| Crystal | Space group | Case | Theory | Remark | Result |
|---|---|---|---|---|---|
| Ti5Co4Rh | Pm | - | ML-r2SCAN | - | plasma frequency 2.70 eV |
| amorphous As17Ge27Se56 | - | - | ML-r²SCAN+D3 | a learned potential made the glass | ΔEf -0.11 eV atom⁻¹ |
| 1L-GeSe/Rh(100) | - | - | ML-r²SCAN+rVV10 with HSE06 band edges | this method failed a lab check | n-type Schottky barrier 0.64 eV |
| LaInS3 | C2221 | (001) surface, from the bulk band edges | ML-HSE06 | - | VBM depth below vacuum 5.93 eV |